La2SiO5 (10-1) deposited on B6As (10-11) was studied in ML-r2SCAN+rVV10 with HSE06 band edges, where its valence offset (film less substrate) equals -1.56 eV. P212121 Ag2GeO3(001) on F-43m AlP(110) was studied in ML-r2SCAN+rVV10 with HSE06 band edges, where its valence offset (film less substrate) equals -0.28 eV. Within ML-r2SCAN+rVV10 with HSE06 band edges, KCl (100) deposited on InSb (110) is found to have a valence offset (film less substrate) of -3.44 eV. MgAl2O4 (110) deposited on PbSe (100) was studied in ML-r2SCAN+rVV10 with HSE06 band edges, where its valence offset (film less substrate) equals -3.43 eV. Within ML-r2SCAN+rVV10 with HSE06 band edges, MgPSe3 (0001) deposited on ScNbO4 (110) is found to have a valence offset (film less substrate) of 1.29 eV. P63/mmc AgAlO2(11-20) on Fm-3m K2S(111) was studied in ML-r2SCAN+rVV10 with HSE06 band edges, where its valence offset (film less substrate) equals -0.55 eV. Within ML-r2SCAN+rVV10 with HSE06 band edges, cubic C (100) deposited on Y2Si2O7 (110) is found to have a valence offset (film less substrate) of 3.00 eV. Within ML-r2SCAN+rVV10 with HSE06 band edges, MgF2 (110) deposited on CuGaS2 (101) is found to have a valence offset (film less substrate) of -5.78 eV. Within ML-r2SCAN+rVV10 with HSE06 band edges, RbSmSe2 (0001) deposited on Al5C3N (0001) (remark: 4f levels left out) is found to have a valence offset (film less substrate) of 2.19 eV. NaTmS2 (10-14) deposited on cubic CuI (110), coincidence cell 2 was studied in ML-r2SCAN+rVV10 with HSE06 band edges (remark: 4f levels left out), where its valence offset (film less substrate) equals -1.19 eV. GdInO3 (10-10) deposited on ZnSiO3 (110), coincidence cell 2 was studied in ML-r2SCAN+rVV10 with HSE06 band edges (remark: 4f levels left out), where its valence offset (film less substrate) equals 0.86 eV. Within ML-r2SCAN+rVV10 with HSE06 band edges, R-3 ScCl3(0001) on R-3c Al2O3(0001), fit 2 is found to have a valence offset (film less substrate) of -1.87 eV. ScAl3N4 (010) [wurtzite (11-20)] deposited on CdZnTe2 (100) [zincblende (110)] was studied in ML-r2SCAN+rVV10 with HSE06 band edges, where its valence offset (film less substrate) equals -1.62 eV. Fd-3m CoCr2O4(100) on F-43m ZnSe(100) was studied in ML-r2SCAN+rVV10 with HSE06 band edges, where its valence offset (film less substrate) equals -0.77 eV. Within ML-r2SCAN+rVV10 with HSE06 band edges, ZnSb2O6 (100) deposited on AlF3 (11-20) is found to have a valence offset (film less substrate) of 2.53 eV. Within ML-r2SCAN+rVV10 with HSE06 band edges, Cu2O (110) deposited on Ge (110), coincidence cell 2 is found to have a valence offset (film less substrate) of -1.08 eV. Within ML-r2SCAN+rVV10 with HSE06 band edges, NaF (100) deposited on Ca3WO6 (10-1) is found to have a valence offset (film less substrate) of -2.82 eV. Within ML-r2SCAN+rVV10 with HSE06 band edges, F-43m InP(110) on Pnma GeSe(001) is found to have a valence offset (film less substrate) of -0.48 eV. Fd-3m C(100) on I4/mmm Sr2TiO4(001) was studied in ML-r2SCAN+rVV10 with HSE06 band edges, where its valence offset (film less substrate) equals 1.42 eV. SrSnO3 (010) deposited on KMgF3 (100) was studied in ML-r2SCAN+rVV10 with HSE06 band edges, where its valence offset (film less substrate) equals 3.06 eV. Within ML-r2SCAN+rVV10 with HSE06 band edges, K2S (111) deposited on AgInTe2 (110) is found to have a valence offset (film less substrate) of -0.34 eV. NaBr (110) deposited on Ca3BiN (110) was studied in ML-r2SCAN+rVV10 with HSE06 band edges, where its valence offset (film less substrate) equals -4.84 eV. Within ML-r2SCAN+rVV10 with HSE06 band edges, Fm-3m CaF2(110) on P63/mmc WSe2(0001) is found to have a valence offset (film less substrate) of -3.87 eV. R-3m CaCN2(01-12) on C2/c Nb2O5(100) was studied in ML-r2SCAN+rVV10 with HSE06 band edges, where its valence offset (film less substrate) equals 2.11 eV. Within ML-r2SCAN+rVV10 with HSE06 band edges, PtS (101) deposited on BaO (100) is found to have a valence offset (film less substrate) of 0.83 eV. P4/nmm SnO(001) on P-1 HfZrO4(101) [baddeleyite (-101)], fit 2 was studied in ML-r2SCAN+rVV10 with HSE06 band edges, where its valence offset (film less substrate) equals 3.17 eV. Within ML-r2SCAN+rVV10 with HSE06 band edges, BaTe (100) deposited on PrScO3 (100), coincidence cell 2 (remark: 4f levels left out) is found to have a valence offset (film less substrate) of 2.28 eV. hexagonal CdSe (0001)B deposited on Ge (100) was studied in ML-r2SCAN+rVV10 with HSE06 band edges, where its valence offset (film less substrate) equals -1.46 eV. Within ML-r2SCAN+rVV10 with HSE06 band edges, Cu3TaSe4 (110) deposited on InGaN2 (010) [wurtzite (10-10)] is found to have a valence offset (film less substrate) of 0.41 eV. Within ML-r2SCAN+rVV10 with HSE06 band edges, SrBi2Ta2O9 (100) deposited on InP (100) is found to have a valence offset (film less substrate) of -2.20 eV. Within ML-r2SCAN+rVV10 with HSE06 band edges, F-43m InSb(110) on F-43m AlP(110), fit 2 is found to have a valence offset (film less substrate) of 1.22 eV. Within ML-r2SCAN+rVV10 with HSE06 band edges, F-43m SiC(110) on Fm-3m MgO(100), fit 2 is found to have a valence offset (film less substrate) of 2.13 eV.